According to ML-r2SCAN+rVV10, the (102) CdHfBi₂ surface in I4̄2d has a valence band maximum below the vacuum level of 4.55 eV.

At the ML-r2SCAN+rVV10 level, the (101̄2) BaP₃H₉C₆O₁₃F₆ surface in P3 shows a valence band maximum below the vacuum level of 7.26 eV.